Estimates, from a fitted model

For each compound: ML-estimated C_12 [GPa]; ML-estimated modulus of rigidity [GPa]
Cs4GeBr6 | 7.5, 6.0
Cu2VMn | 99, 65
VSbNi2 | 145, 43.7
Cd2Mg (P6_3/mmc, No. 194) | 38.7, 18.6
Fe0.3Mn0.7 | 71, 76
AgCdF3 | 58, 20.6
Si0.24Ge0.76 | 45.0, 56
SFeNiSi | 95, 69
Fe1.01Ni2.99 | 151, 86
Ge0.3Al0.7 | 46.4, 37.4
Mn0.7Co0.3 | 86, 82
Tb3KBr10 | 13.3, 9.2
ErNiSiC | 99, 83
ErSi2Ni2SnPt2 | 122, 62
SrHf3 | 40.6, 29.1
GdAl3 | 45.9, 48.0
SrRbF3 | 21.0, 21.8
Ni4H | 151, 79
V0.0754Fe0.8676O | 123, 54
CuFeLuSrO5 | 137, 68
PtAlAu2 | 154, 36.4
As0.04Al0.96 | 54, 32.2
GaVO4 | 93, 54
CoC0.99Si0.01O3 | 111, 58
H0.4F1.6 | 5.3, 4.33
Hf0.59Y0.41O1.909 | 103, 98
K2GeBr6 | 11.6, 6.6
HfO | 146, 132
Ge0.4Sn0.6 | 34.9, 29.1
ErI1.5F1.5 | 20.0, 16.0
IrBa5O7 | 62, 36.2